Machine-learning estimates, not calculations

crystal & symmetry & case & method & result \\
\hline
silicon carbide (SiC) & P6$_3$mc & strontium hopping between interstitial positions, 4H, 2+ charge state & ML-DFT-r2SCAN & migration barrier 2.45 eV \\
monoclinic hafnium oxide & - & defect pair of hafnium-site lutetium and an interstitial nitrogen atom & ML-DFT-HSE06 & binding energy for Fermi energy at the conduction band edge (positive = bound) -0.39 eV \\
beta-gallium oxide & C2/m & defect pair of gallium-site hafnium and an interstitial sodium atom & surrogate DFT-HSE06 & binding energy for (Hf$_{Ga}$-Na$_{i}$)$^{2+}$ from Hf$_{Ga}^{+}$ + Na$_{i}^{+}$ (positive = bound) -0.34 eV \\
m-zirconia & - & defect pair of zirconium-site barium and zirconium-site zinc & ML-DFT-HSE06 & binding energy for neutral pair from neutral constituents (positive = bound) 1.77 eV \\